A machine-learned model estimated all of the following values to approximate the stated functional; they are not calculations or measurements. Some random noise has been added.

When a phosphorus-on-oxygen substitution neighboring interstitial sodium in monoclinic ZrO<sub>2</sub> is treated with ML-HSE06 hybrid DFT, the binding energy (positive if they attract) (between neutral defects) is 2.9 eV.
Estimated relaxed separation work for an interface holding 6.3e14 atoms/cm² of Si between Cu(111) and monoclinic tungsten trioxide-structured WO₃(010) (remark: this method failed a lab check: a work of adhesion's change between two substrates) (ML-r²SCAN+rVV10): about 0.81 J/m^2.
The entry for the complex formed when interstitial N joins a cluster of three Be substituted next to a vacancy in diamond cubic Si (Fd-3m) records the ML-HSE06 hybrid DFT neutral-interstitial binding energy as about 4.1 eV.
In ML-r2SCAN meta-GGA, the dopant segregation energy (best interface site relative to the semiconductor interior, negative if the interface is preferred) associated with the amorphous Al₂Mg₂O₅/Si(100) interface with a single Ag interstitial (remark: an idealized interface; a learned potential made the glass) is about -1.7 eV.
